Estimates, from a fitted model

For each compound: ML-estimated band gap [eV]; ML-estimated bulk modulus [GPa]
Li$_2$In$_{1.2}$Fe$_{0.8}$GeO$_6$: 2.90 122
Li$_2$In$_2$Ge$_{0.85}$Sn$_{0.15}$Se$_6$: 2.25 29.7
Er$_2$GeSO$_4$: 3.54 120
Cu1.93Bi0.07O: 2.25 108
BaNb$_{1.45}$Ta$_{0.55}$P$_2$O$_{11}$: 3.50 52
CsP$_3$Se$_2$O$_{12}$: 4.80 31.3
PbTe$_{0.6}$Se$_{0.35}$O$_{0.0075}$S$_{0.0425}$: 0.29 44.2
Nb$_{0.35}$O$_3$W$_{0.65}$: 3.20 66